Rough figures, taken from calculations and perturbed at random

approximate HSE06 run on 2H-MoS2, W-N pair (W(Mo)–N(S)) finished: pairing energy for neutral defects (energy released on pairing) = -0.06 eV
approximate HSE06 run on monoclinic HfO2, Lu-Ba pair (Lu(Hf)–Ba(Hf)) (remark: the host may rearrange around Ba_Hf–Lu_Hf(-1); the host may rearrange around Ba_Hf(0)) finished: pairing energy for Ba(Hf)[0] + Lu(Hf)[-1] -> (Ba(Hf)-Lu(Hf))[-1] (energy released on pairing) = -0.09 eV
approximate HSE06 run on diamond cubic Si in Fd-3m, N on Si's site next to a vacancy of Si finished: pairing energy for N(Si)[0] + V(Si)[0] -> (N(Si)-V(Si))[0] (energy released on pairing) = 2.23 eV
approximate HSE06 run on α-quartz SiO2 in P3221, Ga on Si's site next to interstitial H finished: pairing energy for Ga(Si)[-1] + H(i)[+1] -> (Ga(Si)-H(i))[0] (energy released on pairing) = 1.89 eV
approximate HSE06 run on 4H-SiC, Ti-Mg pair (Ti(Si)–Mg(Si)) finished: pairing energy for p-type limit, EF = Ev (energy released on pairing) = -0.16 eV
approximate HSE06 run on c-In2O3, O-Si pair (O(i)–Si(In)) finished: pairing energy for Si(In)[+1] + O(i)[0] -> (Si(In)-O(i))[+1] (energy released on pairing) = 1.02 eV
approximate HSE06 run on ordered Hf0.5Zr0.5O2 in Pc, vacancy-Mg pair (V(O)–Mg(Hf)), an ordered alloy (remark: the host may rearrange around Mg_Hf–v_O(+2); a lower state of Mg_Hf–v_O(+2) may be missing; the host may rearrange around Mg_Hf(0)) finished: pairing energy for Mg(Hf)[0] + V(O)[+2] -> (Mg(Hf)-V(O))[+2] (energy released on pairing) = 1.15 eV
approximate HSE06 run on 2H-WSe2, H-vacancy pair (H(i)–V(W)) finished: pairing energy for V(W)[-2] + H(i)[+1] -> (V(W)-H(i))[-1] (energy released on pairing) = 1.5 eV
approximate HSE06 run on β-Ga2O3 in C2/m, O-Al pair (O(i)–Al(Ga)) finished: pairing energy for n-type limit, EF = Ec (energy released on pairing) = 0.42 eV
approximate HSE06 run on corundum (Al2O3), N-N pair (N(O)–N(O)) (remark: the host may rearrange around N_O–N_O(+3)) finished: pairing energy for N(O)[+1] + N(O)[+2] -> (N(O)-N(O))[+3] (energy released on pairing) = 2.62 eV
approximate HSE06 run on ZnGaInO4 in P2/m, F-Al pair (F(O)–Al(Ga)), an ordered alloy finished: pairing energy for Al(Ga)[0] + F(O)[+1] -> (Al(Ga)-F(O))[+1] (energy released on pairing) = -0.11 eV
approximate HSE06 run on zircon-type HfSiO4, vacancy-Si pair (V(Hf)–Si(Hf)) (remark: Si_Hf–v_Hf(-4) may not be converged; v_Hf(-4) may not be converged) finished: pairing energy for EF = Ev + Eg/2 (energy released on pairing) = 3.02 eV
approximate HSE06 run on wurtzite AlN in P6_3mc, N-Sc pair (N(i)–Sc(Al)) finished: pairing energy for Sc(Al)[0] + N(i)[-3] -> (Sc(Al)-N(i))[-3] (energy released on pairing) = 0.66 eV
approximate HSE06 run on monoclinic ZrO2 in P21/c, Sr on Zr's site next to interstitial F (remark: Sr_Zr–F_i can rearrange into a lower defect; F_i can rearrange into a lower defect) finished: pairing energy for Sr(Zr)[-2] + F(i)[-1] -> (Sr(Zr)-F(i))[-3] (energy released on pairing) = 0.36 eV
approximate HSE06 run on hexagonal BN, vacancy-Al pair (V(B)–Al(B)) (remark: Al_B–v_B(0) has rearranged away from the named sites; v_B can rearrange into a lower defect) finished: pairing energy for neutral defects (energy released on pairing) = 2.51 eV
approximate HSE06 run on rutile GeO2, Si-N pair (Si(Ge)–N(O)) finished: pairing energy for n-type limit, EF = Ec (energy released on pairing) = -0.09 eV
approximate HSE06 run on fluorite CaF2, vacancy-vacancy pair (V(Ca)–V(Ca)) (remark: the host may rearrange around v_Ca–v_Ca(0); the host may rearrange around v_Ca(0)) finished: pairing energy for V(Ca)[0] + V(Ca)[0] -> (V(Ca)-V(Ca))[0] (energy released on pairing) = 1.56 eV
approximate HSE06 run on wurtzite GaN in P6_3mc, Sn-O pair (Sn(Ga)–O(N)) finished: pairing energy for neutral defects (energy released on pairing) = 0.73 eV